{"formula": "magnesium metaborate", "sg": "C222", "xc": "ML-HSE", "high-frequency dielectric constant": 2.82}
{"formula": "La₂O₂(TeO₄)", "sg": "C2/c", "xc": "ML-HSE06, on the structure from r2SCAN", "high-frequency dielectric constant": 3.72}
{"formula": "K₂CuAsSe₄", "sg": "Fddd", "xc": "ML-HSE", "estimated bandgap energy [eV]": 1.28}
{"formula": "Co/Ge(001) contact", "xc": "ML-r²SCAN", "interface energy per unit area [J/m²]": 1.72}
{"formula": "Ba₃Al₆Te₈Se₄O₃₆", "sg": "P-1", "xc": "ML-HSE06, on the structure from r2SCANh", "ε_∞ (HSE06)": 3.43}
{"formula": "strontium magnesium fluoride", "sg": "I4₁/a", "case": "calcium at the strontium position (Ca_Sr)", "xc": "ML-r2SCAN with HSE06 band edges", "remark": "further charges may be stable", "trap level E_t − E_v (+1/0) [eV]": 2.14}
{"formula": "non-crystalline Y₁₄.₇Si₁₄.₇Ti₆.₄O₆₄.₂", "xc": "ML-r²SCAN", "remark": "a learned potential made the glass", "estimated E_gap (incl. tail states) [eV]": 3.43}
{"formula": "LiH(HfN₂)", "sg": "P2₁/m", "xc": "ML-r²SCAN", "effective hole mass [mₑ]": 0.85}